* KSrMnH5 in #15: ML-r²SCAN+U+rVV10 hole mass 9 m_e
* Sc2ZnB2O7 in #32: ML-DFT (r2SCAN) bulk modulus 171 GPa
* Nb10Ge2B15Au3 in #99, neutral boron vacancy (V_{B}), B-rich: ML-DFT (r2SCAN) formation energy 0.5 eV
* V2AlC (0001) on SnS2 (0001): ML-r²SCAN+rVV10 (remark: this method failed a lab check) work of separation 3.8 J/m²
* AlInP2 (100) [zincblende (110)]/tetragonal HfO2 (001): ML-r²SCAN+rVV10 with HSE06 band edges valence offset (film less substrate) 3.6 eV
* Ba2Pt2Al in #43: ML-DFT (r2SCAN) bulk modulus 55 GPa
* H0.55Y0.45 glass (mass density 1.881 g cm⁻³): ML-r²SCAN+rVV10 (remark: a learned potential made the glass) Young's modulus 63 GPa
* AgHfVO5 in #15, oxygen vacancy (Vac_{O}): ML-r²SCAN with HSE06 band edges (remark: further charges may be stable) transition level above valence band (+1/0) 2.8 eV
* Mg2Zr3Sn2Se12 in P21: ML-r²SCAN+rVV10 mean electron effective mass 0.5 m_e
* CsKTl2Fe2Cr2V2S10(PS4)2 in #11: ML-r²SCAN+U predicted band gap 1.2 eV
* AlAs1−xSbx (x = 0.25)–InxAl1−xAs (x = 0.4375) heterointerface on a (001) InP substrate: ML-HSE06 + SOC (remark: this method failed a lab check) electron barrier from the first layer into the second -0.1 eV
* SrHfxGe1−xO3 (x = 0.25)–SrGeO3 heterointerface on a (001) PrScO3 substrate: an ML model of a dielectric-dependent hybrid + SOC (remark: this method failed a lab check) hole barrier from the first layer into the second -0.1 eV
* Pr2Hf2Ge(22-1) surface in #15: ML-DFT (r2SCAN) work function 3.3 eV
* face-centered cubic Pt, dilute Sb solute: ML-DFT (r2SCAN) heat of solution from its element -0.6 eV
* CoPt (001) contact on ZnGa2O4 (100): ML-r²SCAN+rVV10 with HSE06 band edges (remark: this method failed a lab check) electron barrier 0.8 eV
* Ba5Ag2Sb4 in #121: ML-DFT (r2SCAN) bulk modulus 33 GPa